A fitted model's guesses for real and hypothetical materials (not first-principles results):

Calculations on ZrHf2 in contact with 4H-SiC(0001) with ML-r2SCAN yield an interfacial energy per unit area (γ_int) of 0.08 J/m².

With ML-r2SCAN, we obtain for a neutral La vacancy in La2YGe2 (C2/m) (La-rich) a formation energy of 2.31 eV.

Calculations on amorphous SiO2/HfO2 with an oxide layer of 75% Ti and 25% Zr with ML-r2SCAN (remark: a learned potential made the glass; this method failed a lab check; the HfO2 is largely crystalline) yield a V_t shift of -0.066 V.

Calculations on BaGa2PbO6(131) (C2/m, #12) with ML-r2SCAN yield an IP of 6.16 eV.